Estimates, from a fitted model

# ML-estimated band gap [eV]; ML-estimated volume per atom [Å³/atom]; ML-estimated optical dielectric constant; ML-estimated θ_D [K]
Cs₁.₉₂Rb₀.₀₈TiAg₂S₄ = 2.44, 27.5, 4.74, 195
La₂CCrO₆ = 2.93, 12.40, 4.21, 430
AlRbS₄Si = 4.34, 25.8, 3.84, 246
Na₂Zn(SiSe₃)₂ = 2.96, 25.3, 4.89, 199
Zn₃S₂O = 3.02, 17.01, 4.86, 355
Sr₀.₇Cd₀.₃O = 3.46, 15.69, 3.99, 395
TlSb₀.₁₅Bi₀.₈₅SeS = 0.32, 27.7, 16.7, 164
Mg₁.₉Zn₀.₁SiO₄ = 8.02, 10.05, 2.73, 765
orthorhombic GdSc₀.₄In₀.₆S₃ (Pnma, #62) = 1.55, 21.7, 7.5, 284
NaGaBr₄ = 4.62, 32.1, 2.94, 135
Cd₃.₉₂Zn₀.₀₈P₂I₃ = 2.18, 29.1, 6.6, 158
Zn2CdB2O6 = 3.00, 11.07, 3.13, 413
Ni₀.₉₈Mn₀.₀₂Se₂ = 0.31, 17.90, 15.3, 297
Cu₃GeO₁₀P₁.₈₈As₀.₁₂ = 3.20, 11.36, 3.23, 454
triclinic KScSe₂ (P1, #1) = 2.39, 25.9, 5.7, 275
Li₂CdCl₄ = 5.64, 21.6, 2.84, 239